Estimated by a model fitted to DFT

Pnma Ni2Ge(100) on P63/mmc Ti3Al(10-10) by ML-predicted r2SCAN+rVV10 → work of separation W_sep 3.8 J/m2
cubic Fe(100) on a tetragonal Sn(110) substrate by ML-predicted r2SCAN+rVV10 → work of separation W_sep 2.72 J/m2
monoclinic Bi2In4S9(100) on a cubic CaF2(110) substrate by ML-predicted r2SCAN+rVV10 → work of separation W_sep 0.37 J/m2
HfSi2(101) covered by CoAl(110) by ML-predicted r2SCAN+rVV10 (remark: this method has passed no lab check, and failed one on pairs that react) → work of separation W_sep 3.18 J/m2
rhombohedral SbI3(01-12) on an orthorhombic Ag2BaSnS4(100) substrate by ML-predicted r2SCAN+rVV10 → work of separation W_sep 0.53 J/m2
pyrochlore La2Sn2O7(100) on a cubic RbBr(100) substrate by ML-predicted r2SCAN+rVV10 → work of separation W_sep 0.63 J/m2
B2 TbZn(100) on a TaN(10-11) [P-62m] substrate by ML-predicted r2SCAN+rVV10 → work of separation W_sep 3.27 J/m2
cubic ZrRu(100) on a tetragonal Cu2CdGeSe4(103) substrate by ML-predicted r2SCAN+rVV10 (remark: this method failed a lab check: work of separation) → work of separation W_sep 3.17 J/m2
polar orthorhombic hafnia-type ZrO2(110) covered by Cu3Au(111) by ML-predicted r2SCAN+rVV10 (remark: this method failed a lab check: a work of adhesion's change between two substrates) → work of separation W_sep 1.22 J/m2
orthorhombic YCuS2(100) on an orthorhombic RuSb2(010) substrate by ML-predicted r2SCAN+rVV10 → work of separation W_sep 0.54 J/m2
fluorite-type PtIn2(111) on a hexagonal Hf2S(10-10) substrate by ML-predicted r2SCAN+rVV10 → work of separation W_sep 1.73 J/m2
cubic CaS(100) on an orthorhombic FeP2(101) substrate by ML-predicted r2SCAN+rVV10 → work of separation W_sep 0.86 J/m2
hexagonal NbAu2(10-10) on a rhombohedral RbTbS2(10-14) substrate by ML-predicted r2SCAN+rVV10 (remark: this method failed a lab check: work of separation) → work of separation W_sep 1.99 J/m2
hexagonal MoN(10-10) on a cubic ScPt(111) substrate by ML-predicted r2SCAN+rVV10 → work of separation W_sep 2.89 J/m2
face-centered cubic Pd(110) on a monoclinic ZrTe3(10-1) substrate by ML-predicted r2SCAN+rVV10 → work of separation W_sep 2.54 J/m2
C54 RuAl2(111) on an orthorhombic GaO2H(100) substrate by ML-predicted r2SCAN+rVV10 → work of separation W_sep 1.42 J/m2
cubic GeTe(100) on a cubic MgS(100) substrate by ML-predicted r2SCAN+rVV10 → work of separation W_sep 0.29 J/m2
rhombohedral PtTe(0001) on a face-centered cubic Au(111) substrate by ML-predicted r2SCAN+rVV10 → work of separation W_sep 1.14 J/m2
orthorhombic Nb2B3(010) on a cubic perovskite RbCaF3(110) substrate by ML-predicted r2SCAN+rVV10 (remark: this method failed a lab check: work of separation) → work of separation W_sep 0.83 J/m2
tetragonal SrGa4(112) on a cubic TlBr(100) substrate by ML-predicted r2SCAN+rVV10 (remark: this method failed a lab check: work of separation) → work of separation W_sep 0.36 J/m2
skutterudite IrSb3(110) on a monoclinic SrAl4O7(001) substrate by ML-predicted r2SCAN+rVV10 → work of separation W_sep 1.3 J/m2
Fm-3m TiC(100) on P63/mmc MoSe2(0001) by ML-predicted r2SCAN+rVV10 (remark: this method failed a lab check: work of separation) → work of separation W_sep 0.42 J/m2
P63/mmc PtSb(10-10) on R-3m RbHoO2(10-11) by ML-predicted r2SCAN+rVV10 (remark: this method failed a lab check: work of separation) → work of separation W_sep 0.63 J/m2
cubic ZrRh3(111) on a trigonal Ti2O(01-11) substrate by ML-predicted r2SCAN+rVV10 → work of separation W_sep 4 J/m2